Properties predicted by machine learning for known or invented materials (not first-principles results).

[ML-r2SCAN meta-GGA] K2HgF4 (I4/mmm): estimated energy gap = 2.30 eV